# Neural-network predictions

* PbSrInBiO6 (No. 216): ML-r2SCAN mean electron effective mass 0.41 electron masses
* BiInTe (No. 62): ML-r²SCAN, over all directions mean electron effective mass 0.162 electron masses
* Cs3Li2Y15Hf10O45 (P4mm): ML-r²SCAN+rVV10 mean electron effective mass 0.75 electron masses
* As2P (No. 12): ML-r²SCAN+rVV10 mean electron effective mass 0.34 electron masses